Estimates, from a fitted model

# ML-estimated Debye characteristic temperature [kelvins]; ML-estimated room-temperature thermal conductivity [W/(m K)]; ML-estimated shear modulus G [GPa]; ML-estimated volume per atom [Å³]; ML-estimated linear thermal expansion coefficient [10⁻⁶/K]
YGe2Ru3 (P63/m, no. 176), 389, 12, 80, 16.39, 9
Sb0.06Nb1.94Cu3O8, 376, 2.9, 40, 12.23, 8
PbBi0.54Sb1.46Te4, 162, 0.9, 20, 32.4, 17
NdFePO0.97F0.03 (P4/nmm), 368, 3.9, 57, 15.98, 12
Lu3InPb, 199, 2.1, 39, 26.7, 11
Zn3Pd3As2P, 230, 13, 36, 15.90, 16
Zr2Nb, 184, 15, 20, 21.3, 7.8
TePtSe, 212, 5.2, 30, 22.1, 11
Sb2Au2.8Zn0.2, 148, 14, 18, 21.9, 16
LaCdAuP2, 247, 1.8, 34, 22.3, 11
CeZr0.22Hf0.66Sb, 201, 3.1, 35, 27.0, 12
Ti0.16Li3.84Pt3Si, 253, 14, 36, 14.17, 16
Er7Ni2Se2, 216, 2.8, 31, 23.7, 14
SrIrAs3, 258, 4.7, 39, 21.0, 11
SrKSb, 201, 1.4, 15, 38.0, 22
RbAs3, 151, 1.2, 7.6, 32.9, 31
Cu8SnS6, 269, 1.0, 26, 16.79, 15
BiSn, 144, 23, 18, 30.7, 18
CrV2O4 (Fd-3m, no. 227), 507, 6.0, 61, 10.43, 7.8
CuRh2Se3.7Te0.3, 193, 1.7, 25, 19.29, 10
CrSeBr, 213, 3.7, 17, 23.5, 18
Ga3NbTaTi, 374, 17, 80, 16.24, 9
CeGeRu2, 276, 9, 56, 17.89, 10
PbSi3 (Pm-3m, no. 221), 265, 22, 33, 20.7, 10